Surrogate-model predictions

According to surrogate r2SCAN+rVV10, Ga(010) on TiO2(100) (rutile structure) (remark: this method failed a lab check: a work of adhesion's change between two substrates) has an ideal work of separation (W_sep) of 0.53 J m⁻². At the surrogate r2SCAN+rVV10 level, cubic sodium bromide (100)/tetragonal barium orthoplumbate (001) shows a separation work of 0.71 J m⁻². According to surrogate r2SCAN+rVV10, tetragonal Sm2O2Te(102)/tetragonal Sr2ZnN2(001) has a separation work of 1.01 J m⁻². According to surrogate r2SCAN+rVV10, monoclinic LiTa3O8(110)/rhombohedral copper aluminum oxide (01-12) has a separation work of 0.5 J m⁻². At the surrogate r2SCAN+rVV10 level, R-3c FeBO3(10-11) on Pnnm PtO2(100) shows a separation work of 1.24 J m⁻². According to surrogate r2SCAN+rVV10, cubic copper(111)/tetragonal palladium sulfide (101) (remark: this method failed a lab check: work of separation) has a separation work of 1.91 J m⁻². At the surrogate r2SCAN+rVV10 level, Fm-3m Co2FeAl(111) on P-3m1 NiTe2(0001) shows a separation work of 2.86 J m⁻². According to surrogate r2SCAN+rVV10, Pm-3m SmRh(110) on Fm-3m Na2O(111) (remark: this method failed a lab check: work of separation) has a separation work of 1.07 J m⁻².